# Values estimated by a neural network for known or invented materials

crystal & space group & theory & formation energy per atom [eV/atom] \\
\hline
triclinic NaLi$_{22}$Lu$_{7}$PoAt$_{42}$ & P1, triclinic & ML-r²SCAN+rVV10 & -1.2 \\
cubic La$_{8}$Au$_{4}$SO & Fd$\bar{3}$m, cubic & ML-r²SCAN+rVV10 & -1.3 \\